Neural-network predictions for possibly hypothetical materials

Task: estimate the ML-DFT-HSE06 result for non-crystalline Al-Y-Si-O (cation ratio Al:Y:Si = 66:20:14) (remark: a learned potential made the glass).
Answer: estimated Eg including tail states 5.40 eV

Q: What does ML-r²SCAN+D3 give for non-crystalline germanium-arsenic-tellurium-selenium (38 at.% Ge, 19 at.% As, 16 at.% Te and 27 at.% Se) (remark: a learned potential made the glass)?
A: The estimated bandgap without tail states is 1.20 eV.

Q: What does ML-r²SCAN+D3 give for non-crystalline germanium-arsenic-antimony-selenium (14 at.% Ge, 19 at.% As, 31 at.% Sb and 36 at.% Se) (remark: a learned potential made the glass)?
A: The estimated bandgap without tail states is 1.23 eV.

Q: What does ML-r²SCAN+D3 give for non-crystalline gallium-germanium-tellurium-sulfur (8 at.% Ga, 25 at.% Ge, 40 at.% Te and 27 at.% S) (remark: a learned potential made the glass)?
A: The estimated bandgap without tail states is 1.19 eV.

Task: estimate the ML-DFT-HSE06 result for non-crystalline Ge30.7La7.7O38.8N22.8 (remark: a learned potential made the glass).
Answer: estimated Eg including tail states 3.69 eV

Task: estimate the ML-r²SCAN+D3 result for amorphous As39Se21Te40 (remark: a learned potential made the glass).
Answer: estimated bandgap without tail states 1.17 eV

Task: estimate the ML-DFT-r2SCAN result for amorphous Ta56Ti23Si21 oxide (remark: a learned potential made the glass).
Answer: estimated Eg including tail states 3.34 eV

Task: estimate the ML-DFT-r2SCAN result for amorphous Zn45Y39Mg16 oxide (remark: a learned potential made the glass).
Answer: estimated Eg including tail states 3.17 eV

Task: estimate the ML-DFT-HSE06 result for amorphous Se73Sc20La7 oxide (remark: a learned potential made the glass).
Answer: estimated Eg including tail states 4.55 eV

Q: What does ML-r²SCAN+D3 give for non-crystalline gallium-arsenic-tellurium (11 at.% Ga, 15 at.% As and 74 at.% Te) (remark: a learned potential made the glass)?
A: The estimated bandgap without tail states is 0.93 eV.

Q: What does ML-DFT-r2SCAN give for non-crystalline Ta18.6Al13.6Y3.6O48.2N16.1 (remark: a learned potential made the glass)?
A: The estimated Eg including tail states is 2.84 eV.

Task: estimate the ML-DFT-r2SCAN result for amorphous Al74Mg20Ti6 oxide (remark: a learned potential made the glass).
Answer: estimated Eg including tail states 3.35 eV

Q: What does ML-DFT-r2SCAN give for non-crystalline Mg-Al-Ta-Si-O (cation ratio Mg:Al:Ta:Si = 46:39:9:6) (remark: a learned potential made the glass)?
A: The estimated Eg including tail states is 4.00 eV.

Task: estimate the ML-DFT-HSE06 result for non-crystalline Si-Y-Mg-O (cation ratio Si:Y:Mg = 61:31:8) (remark: a learned potential made the glass).
Answer: estimated Eg including tail states 5.76 eV

Task: estimate the ML-DFT-HSE06 result for non-crystalline Al-Y-Si-O (cation ratio Al:Y:Si = 37:32:31) (remark: a learned potential made the glass).
Answer: estimated Eg including tail states 5.58 eV

Task: estimate the ML-DFT-HSE06 result for non-crystalline Si21.7Al18.4O37.7N22.2 (remark: a learned potential made the glass).
Answer: estimated Eg including tail states 4.42 eV